Neural-network predictions for real and hypothetical materials (not first-principles results)

ML-r2SCAN+rVV10 predicts that monoclinic B8H6Cl2CuN2 [C2/m] has a CBM effective mass of 3.7 m₀.

ML-DFT (r2SCAN) predicts that Sr3AlZrTaO9 [P3m1] has a CBM effective mass of 0.91 m₀.